Estimates from a network trained on simulations for known or invented materials (not first-principles results):

ML-DFT-r2SCAN run on InScN in P3m1, no. 156, (11-20) face finished: work function = 3.36 eV
ML-r2SCAN+U run on Ba2TiTeO6 in Fm-3m, (100) surface, from the bulk band edges finished: ionization potential = 3.43 eV
ML-DFT-r2SCAN run on Ta4Ag3O12 in Im-3, no. 204, neutral vacancy on the oxygen sublattice, O-rich conditions finished: formation energy = 2.32 eV
ML-DFT-r2SCAN run on β-tungsten, dilute solid solution of rhodium finished: heat of solution from its element = -0.01 eV
ML-DFT-r2SCAN run on BaTi/Al2O3 (remark: a learned potential made the glass) finished: unrelaxed work of separation = 2.45 J/m²
ML-DFT-r2SCAN run on Au7SnGa4Ca6 in C2, no. 5 finished: plasma frequency = 3.15 eV
ML-DFT-r2SCAN run on AuAg3Sr4 in Pmm2, no. 25 finished: formation energy = -0.41 eV per atom
ML-r2SCAN with HSE06's shift run on Sc0.58Hf0.42O0.68N0.68 glass (remark: a learned potential made the glass; this method failed a lab check) finished: estimated Tauc gap = 3.24 eV
ML-r2SCAN+rVV10, quasi-harmonic to first order run on NaVMoO6 in P1 finished: mean linear thermal expansion at 300 K by r2SCAN = 15.8 10⁻⁶/K
ML-r2SCAN+rVV10 with HSE06 band edges run on film of F-43m InAs(110) on Cmcm MgTi2O5(001), coincidence cell 3 finished: valence offset (film less substrate) = 2.64 eV
ML-r2SCAN+rVV10 with HSE06 band edges run on Au(111)/GeO2(110) (rutile structure) interface finished: electron barrier = 0.44 eV
ML-r2SCAN+rVV10 run on MgBeBi in C2/m finished: formation energy = 0.05 eV per atom